Estimates, from a fitted model

# ML-estimated band-gap energy [electron volts]
Zn0.06Mg0.94F2 11.55
Al2 Ho1 Nd1 O6 6.56
PbP0.99Ge0.01Se3 1.86
CuGa<sub>0.41</sub>In<sub>0.59</sub>Se<sub>2</sub> 1.23
Bi<sub>0.2</sub>In<sub>3.8</sub>Se<sub>3</sub> 0.76
Ag2 Bi1 S4 Sb1 1.31
MgSiAs<sub>1.99</sub>Sb<sub>0.01</sub> 1.85
Ge<sub>0.06</sub>Sb<sub>1.94</sub>Ru 0.34
Hg<sub>0.75</sub>Ba<sub>0.25</sub>S 1.87
Cd1 N1 P1 Sn1 0.81
RbNb<sub>0.99</sub>Ta<sub>0.01</sub>O<sub>5</sub>AsCl 3.58
Cu2AsCl7 2.08
Ag2 Cd1 S4 Sn1 1.82
Sr<sub>2</sub>NiSi<sub>1.88</sub>Ge<sub>0.12</sub>O<sub>7</sub> 4.86
Cl1 P4 Rb4 Se12 2.13
Nd2 O10 Sr1 Ti3 3.32
As<sub>0.04</sub>Bi<sub>0.96</sub>CsS<sub>2</sub> 1.46
In2 Ni1 Se4 0.97
Al0.24Sn0.76O2 (P42/mnm) 4.19
Ba<sub>0.3</sub>Sr<sub>0.7</sub>SO<sub>4</sub> 8.08
Br4 Cu1 Rb2 (#123) 1.68
Ba4V2S6O21 2.72
Eu<sub>2</sub>Si<sub>0.85</sub>Ge<sub>0.15</sub>O<sub>4</sub> 2.54
Br1 K1 O2 2.99
Zr<sub>0.4</sub>Si<sub>0.6</sub>Se<sub>2</sub> 1.53
K<sub>3</sub>Ta<sub>1.9</sub>Nb<sub>0.1</sub>GeS<sub>11</sub> 2.17
K2GeTe3 (C2/m) 1.17
NaHfF5 9.29
As3 Ce1 Zn3 0.33
AgIn<sub>2</sub>Te<sub>3</sub>Br<sub>0.96</sub>S<sub>0.04</sub> 1.30
H1 K2 Nb1 S4 2.90
As1 Rb1 S4 Sn1 2.15